Estimated by a model fitted to DFT

estimated HSE06 gives the Ti_Hf-Cr_i complex in polar orthorhombic HfO2 an energy gain upon Ti_Hf(-1) + Cr_i(+1) → Ti_Hf–Cr_i(0) of 0.87 eV.
surrogate HSE06 predicts that a pair made of a vanadium interstitial and a substitutional Sr impurity at the In site in bixbyite In2O3 has a binding energy (positive if they attract) (between neutral defects) of 2.83 eV.
estimated HSE06 predicts that the Ge_C-V_Si pair in 4H-SiC has a binding energy with the Fermi level at mid-gap of 2.69 eV.
estimated HSE06 gives Re on Si's site next to a vacancy of O in orthorhombic Si2N2O a complex binding energy for total charge -1 of 2.02 eV.
estimated HSE06 gives a nearest-neighbor pair of substitutional Mg on the Al sublattice and a Cu_Al substitution in alpha-Al2O3 (R-3c) a neutral binding energy of 0.58 eV.
ML-predicted HSE06 predicts that a single Si vacancy as a nearest neighbour of Sc occupying one Si site in α-quartz SiO2 (P3221) has a binding energy of the pair in charge state -3 of 0.28 eV.
estimated HSE06 gives the C_O-Cu_i complex in β-Ga2O3 a binding energy (attraction positive) for C_O(-2) + Cu_i(+1) → C_O–Cu_i(-1) of 1.99 eV.